Surrogate-model predictions

compound; functional; remark; result
Cr (110) bonded to TiC (110); ML-estimated r2SCAN+rVV10; this method has passed no lab check, and failed one on pairs that react; interfacial cleavage energy 4.75 J m-2
R-3 Mo3Te4(10-11) on P63/m Nb3S4(10-10); ML-estimated r2SCAN+rVV10; -; work of separation (WoS) 1.23 J m-2
Zr2N2S (0001) covered by ZrS2 (0001); ML-estimated r2SCAN+rVV10; -; work of separation (WoS) 0.67 J m-2
Bi (01-12) covered by PdSb2 (100); ML-estimated r2SCAN+rVV10; -; work of separation (WoS) 0.97 J m-2